Compound	Symmetry	Method	Estimated Eg [eV]
MnSr2As2	#72	ML-r²SCAN	1.25